Machine-learning estimates, not calculations

crystal, symmetry, system, method, migration barrier [eV]
SiC, P63mc, "K migration by the vacancy mechanism, 4H, on Si's site, paired with a vacancy of Si, charge -2", ML-estimated r²SCAN, 3.71